## FeVB2O6 (R32)
ML-r2SCAN+U results
predicted minimum direct band gap: 1.1 eV

## Fe3Ga8Mn4CeO24 (P-1)
ML-r2SCAN+U results
predicted minimum direct band gap: 0.8 eV

## Co2MgCaF8 (Cmmm)
ML-r2SCAN+U results
predicted minimum direct band gap: 4.0 eV

## PtY2TeO8 (Cmmm)
ML-DFT-HSE06 results
predicted minimum direct band gap: 3.3 eV